Surrogate-model predictions

formula	space group	system	method	remark	result
HfO₂	Pca2₁	Coᵢ-V_Hf	surrogate HSE06 hybrid DFT	shallow levels aren't counted	transition level (1+/1-) above Ev 1.42 eV
θ-Al2O3	C2/m	Se on O's site next to Si on Al's site	ML-estimated HSE06 hybrid DFT	-	binding energy Eb for Se_O²⁺ + Si_Al¹⁺ ⇌ (Se_O-Si_Al)³⁺ (positive = bound) -1.14 eV